Machine-learning estimates, not calculations

tetragonal Ba<sub>2</sub>CaWO<sub>6</sub>(001)/defect chalcopyrite ZnAl<sub>2</sub>Te<sub>4</sub>(100) junction; surrogate r²SCAN+rVV10; ideal work of separation 0.4 J/m^2
hexagonal NiAs(10-10)/L21 Co<sub>2</sub>FeAl(110) junction; surrogate r²SCAN+rVV10; ideal work of separation 2.5 J/m^2
cubic FeSi(100)/cubic CsF(110) junction; surrogate r²SCAN+rVV10; ideal work of separation 0.7 J/m^2
trigonal SrMg<sub>2</sub>Sb<sub>2</sub>(0001)/rhombohedral GaF<sub>3</sub>(0001) junction; surrogate r²SCAN+rVV10; ideal work of separation 2.1 J/m^2
Fd-3m YIr2(111) on R-3m CsICl2(01-12); surrogate r²SCAN+rVV10 (remark: this method failed a lab check: work of separation); ideal work of separation 2.6 J/m^2
Ir(001)/Ta<sub>2</sub>C(01−12) interface; surrogate r²SCAN+rVV10 (remark: this method has passed no lab check, and failed one on pairs that react); ideal work of separation 5.5 J/m^2
tetragonal LuVO<sub>4</sub>(100)/scheelite-type HfGeO<sub>4</sub>(112) junction; surrogate r²SCAN+rVV10; ideal work of separation 1.7 J/m^2
hexagonal LaZn<sub>5</sub>(10-10)/cubic Pd<sub>3</sub>Sn(110) junction; surrogate r²SCAN+rVV10; ideal work of separation 4 J/m^2
hexagonal Mg(0001)/tetragonal Hf<sub>2</sub>Si(001) junction; surrogate r²SCAN+rVV10; ideal work of separation 2.3 J/m^2
orthorhombic VB(111)/hexagonal KSnAs(10-10) junction; surrogate r²SCAN+rVV10 (remark: this method failed a lab check: work of separation); ideal work of separation 1.4 J/m^2
Fm-3m Cu(110) on Pnma Ni2Si(100); surrogate r²SCAN+rVV10; ideal work of separation 4 J/m^2
tetragonal TiSb<sub>2</sub>(110)/cubic TiC(100) junction; surrogate r²SCAN+rVV10; ideal work of separation 1.6 J/m^2
hexagonal Co(0001)/tetragonal CdSnAs<sub>2</sub>(110) junction; surrogate r²SCAN+rVV10 (remark: this method failed a lab check: work of separation); ideal work of separation 2.1 J/m^2
pyrite-type PdSb<sub>2</sub>(110)/hexagonal Nb<sub>3</sub>Te<sub>4</sub>(10-10) junction; surrogate r²SCAN+rVV10; ideal work of separation 1.2 J/m^2
cubic MgAu(100)/trigonal Ho<sub>2</sub>O<sub>2</sub>Se(0001) junction; surrogate r²SCAN+rVV10 (remark: this method failed a lab check: work of separation); ideal work of separation 1.4 J/m^2
P63/mmc Ti2AlN(0001) on Pm-3m Sr3BiN(110); surrogate r²SCAN+rVV10 (remark: this method failed a lab check: work of separation); ideal work of separation 1.1 J/m^2
Pm-3m Po(100) on Fd-3m Si(100); surrogate r²SCAN+rVV10 (remark: this method failed a lab check: work of separation); ideal work of separation 1.1 J/m^2
cubic NbO(110)/tetragonal Pr<sub>2</sub>O<sub>2</sub>Te(103) junction; surrogate r²SCAN+rVV10 (remark: this method failed a lab check: work of separation); ideal work of separation 1.4 J/m^2
zircon-type CaCrO<sub>4</sub>(100)/trigonal HfS<sub>2</sub>(0001) junction; surrogate r²SCAN+rVV10; ideal work of separation 0.3 J/m^2
Pm-3n Mo3Ge(110) on I-42d AgAlTe2(110); surrogate r²SCAN+rVV10 (remark: this method failed a lab check: work of separation); ideal work of separation 2.6 J/m^2
R3m NiS(11-20) on R-3m SrCN2(01-12); surrogate r²SCAN+rVV10 (remark: this method failed a lab check: work of separation); ideal work of separation 0.8 J/m^2
orthorhombic ZrTe<sub>5</sub>(010)/β-YSF(0001) junction; surrogate r²SCAN+rVV10 (remark: this method failed a lab check: work of separation); ideal work of separation 0.3 J/m^2
cubic MgTe<sub>2</sub>(100)/rock-salt CdO(100) junction; surrogate r²SCAN+rVV10; ideal work of separation 0.4 J/m^2
hexagonal Cr<sub>2</sub>AlC(10-10)/orthorhombic ScGe(001) junction; surrogate r²SCAN+rVV10; ideal work of separation 1.8 J/m^2
Fm-3m TaC(100) on Fm-3m Rh(100); surrogate r²SCAN+rVV10; ideal work of separation 3.5 J/m^2
CuZn(110)/Ta-terminated tungsten carbide-type TaN(0001) interface; surrogate r²SCAN+rVV10 (remark: this method has passed no lab check, and failed one on pairs that react); ideal work of separation 4.3 J/m^2
cubic CoGa(110)/cubic RbBr(100) junction; surrogate r²SCAN+rVV10 (remark: this method failed a lab check: work of separation); ideal work of separation 0.3 J/m^2
tetragonal SnO<sub>2</sub>(100)/orthorhombic SrSi<sub>6</sub>N<sub>8</sub>(010) junction; surrogate r²SCAN+rVV10; ideal work of separation 2.4 J/m^2
Fm-3m Cu(111) on Fm-3m Pb(111); surrogate r²SCAN+rVV10; ideal work of separation 1.9 J/m^2
tetragonal Mo<sub>3</sub>B<sub>2</sub>(100)/orthorhombic TiGe<sub>2</sub>(111) junction; surrogate r²SCAN+rVV10; ideal work of separation 3.7 J/m^2
Zr(0001)/KMgF<sub>3</sub>(110) interface; surrogate r²SCAN+rVV10 (remark: this method failed a lab check: a work of adhesion's change between two substrates); ideal work of separation 1 J/m^2
hexagonal SrPd<sub>5</sub>(0001)/fcc Rh(111) junction; surrogate r²SCAN+rVV10; ideal work of separation 4 J/m^2